Learned estimates of DFT results for possibly hypothetical materials:

[ML-r²SCAN] Ni3Ru on amorphous ZrO2 (remark: a learned potential made the glass): unrelaxed W_sep = 1.98 J m-2
[ML-r²SCAN] Sm4In3PdRh4 [C2221, #20], (401) slab: ΔE_ads(NH3) at the r²SCAN level = -0.95 eV
[ML-r2SCAN+rVV10] SrYCuTeS2 [Cmcm, #63]: hole mass = 0.56 m_e
[ML-r2SCAN with HSE06 band edges] BeP2 (beryllium diphosphide) [C2/c, #15], Au_P defect (remark: further charges may be stable): acceptor ionization energy (0/−) = 1.11 eV
[ML-HSE06] Cr11O15N [P1], N vacancy (remark: further charges may be stable): acceptor ionization energy (0/−) = 2.96 eV
[ML-HSE06 on a learned potential's paths] BaCa7Zr12O32 [C2/c, #15], Ca vacancy hopping, ion charge: 1, path: the easiest: migration energy ΔE_m = 1.66 eV
[ML-r²SCAN] amorphous hafnium titanium zirconium oxide (Hf0.7Ti0.16Zr0.14O2) (remark: a learned potential made the glass): static relative permittivity ε_r = 21.1
[ML-HSE06] Li3CsCl4 [I4/mmm, #139]: estimated bandgap energy = 6.68 eV
[ML-r2SCAN+rVV10] hexagonal TaSi2(10-10) on top of rhombohedral GeTe(11-20) (remark: this method failed a lab check): work of separation = 1.78 J m-2
[ML-HSE06] Li2HgGeTe2S2 [C2, #5]: estimated bandgap energy = 2.00 eV
[ML-r²SCAN] amorphous In43Ni37Sn20 oxide (remark: a learned potential made the glass): static relative permittivity ε_r = 15.2
[ML-r2SCAN+rVV10] tetragonal GeO2(100) on top of cubic ZnS(110) (remark: this method failed a lab check): work of separation = 0.31 J m-2
[ML-r2SCAN with HSE06 band edges] Ta3Sb contact on AlGaN2(0001) (remark: this method failed a lab check): n-type Schottky barrier = 1.23 eV
[ML-r2SCAN+U] K7Cu7S12(S2)2 [Cmcm, #63], (001) slab: VBM depth below vacuum = 4.15 eV
[ML-r2SCAN+rVV10] Ir(001) deposited on Si2N2O(110) (sinoite type) (remark: this method failed a lab check): work of separation = 2.47 J m-2
[ML-r²SCAN] TaPd3 contact on GaN(0001): specific interface energy γ_i = 1.56 J m-2